## B1 O3 Sb1 (P2/c)
ML-r²SCAN + spin-orbit coupling results
spin-splitting parameter α of the conduction band: 0.0000 eV Å

## Al2 C1 O5 (Pnma)
ML-r²SCAN + spin-orbit coupling results
spin-splitting parameter α of the conduction band: 0.0000 eV Å

## Cl5 Ge2 Rb1 (Cc)
ML-r²SCAN + spin-orbit coupling results
spin-splitting parameter α of the conduction band: 0.1652 eV Å

## Ba2 Cu1 Mg2 P3 (P63/mmc)
ML-r²SCAN + spin-orbit coupling results
spin-splitting parameter α of the conduction band: 0.0000 eV Å

## P1 Sc1 Se4 (I4/m)
ML-r²SCAN + spin-orbit coupling results
spin-splitting parameter α of the conduction band: 0.0000 eV Å

## La2 N2 Se2 Zr1 (I4/mmm)
ML-r²SCAN + spin-orbit coupling results
spin-splitting parameter α of the conduction band: 0.0000 eV Å

## O12H10NiIN4 (P-1)
ML-r²SCAN + spin-orbit coupling results
spin-splitting parameter α of the conduction band: 0.0000 eV Å

## As3 Fr1 O8 (P-3)
ML-r²SCAN + spin-orbit coupling results
spin-splitting parameter α of the conduction band: 0.0000 eV Å

## O4 Se1 Sn1 (P-1)
ML-r²SCAN + spin-orbit coupling results
spin-splitting parameter α of the conduction band: 0.0000 eV Å

## Ag2 Ca1 F8 Zr1 (P2/m)
ML-r²SCAN + spin-orbit coupling results
spin-splitting parameter α of the conduction band: 0.0000 eV Å

## B2 O6 Rb1 Ta1 (Pmn21)
ML-r²SCAN + spin-orbit coupling results
spin-splitting parameter α of the conduction band: 0.2241 eV Å

## Br4 I1 Na1 (C2/c)
ML-r²SCAN + spin-orbit coupling results
spin-splitting parameter α of the conduction band: 0.0000 eV Å

## Cd1 Ge1 In2 P4 (I-4)
ML-r²SCAN + spin-orbit coupling results
spin-splitting parameter α of the conduction band: 0.0728 eV Å

## Li5H3F2 (C2/m)
ML-r²SCAN + spin-orbit coupling results
spin-splitting parameter α of the conduction band: 0.0000 eV Å

## Ag2 Li1 Se4 Ta1 (P-42m)
ML-r²SCAN + spin-orbit coupling results
spin-splitting parameter α of the conduction band: 0.2322 eV Å

## ScTeO3(NO3) (Cmce)
ML-r²SCAN + spin-orbit coupling results
spin-splitting parameter α of the conduction band: 0.0000 eV Å

## Ge1 O2 Sr1 (C2/m)
ML-r²SCAN + spin-orbit coupling results
spin-splitting parameter α of the conduction band: 0.0000 eV Å

## H2 O3 P2 (R-3)
ML-r²SCAN + spin-orbit coupling results
spin-splitting parameter α of the conduction band: 0.0000 eV Å

## C18H17FN2O (P-1)
ML-r²SCAN + spin-orbit coupling results
spin-splitting parameter α of the conduction band: 0.0000 eV Å

## La3Al5O12 garnet
ML-r²SCAN + spin-orbit coupling results
spin-splitting parameter α of the conduction band: 0.0000 eV Å

## Ca2 P2 Zn1 (Pmm2)
ML-r²SCAN + spin-orbit coupling results
spin-splitting parameter α of the conduction band: 0.0719 eV Å

## Ba1 O7 Pb2 Si2 (I4/mmm)
ML-r²SCAN + spin-orbit coupling results
spin-splitting parameter α of the conduction band: 0.0000 eV Å

## Cs2 Hf1 Te3 (Cmcm)
ML-r²SCAN + spin-orbit coupling results
spin-splitting parameter α of the conduction band: 0.0000 eV Å

## Bi1 Ce1 N1 Se2 (P4/nmm)
ML-r²SCAN + spin-orbit coupling results
spin-splitting parameter α of the conduction band: 0.0000 eV Å

## B11H8F2 (P-31m)
ML-r²SCAN + spin-orbit coupling results
spin-splitting parameter α of the conduction band: 0.0000 eV Å

## KAgZrS3 (Cmcm)
ML-r²SCAN + spin-orbit coupling results
spin-splitting parameter α of the conduction band: 0.0000 eV Å

## Ga4Te3 (Pnnm)
ML-r²SCAN + spin-orbit coupling results
spin-splitting parameter α of the conduction band: 0.0000 eV Å

## Au1 Cs1 P1 S2 Se1 (C2/m)
ML-r²SCAN + spin-orbit coupling results
spin-splitting parameter α of the conduction band: 0.0000 eV Å

## Na5 O6 Re1 (C2/m)
ML-r²SCAN + spin-orbit coupling results
spin-splitting parameter α of the conduction band: 0.0000 eV Å

## Ba6 O1 S1 Te4 (P-3m1)
ML-r²SCAN + spin-orbit coupling results
spin-splitting parameter α of the conduction band: 0.0000 eV Å

## In1 O4 P1 (Pnna)
ML-r²SCAN + spin-orbit coupling results
spin-splitting parameter α of the conduction band: 0.0000 eV Å

## Al6 As3 P1 Sb4 Zn3 (R32)
ML-r²SCAN + spin-orbit coupling results
spin-splitting parameter α of the conduction band: 0.1242 eV Å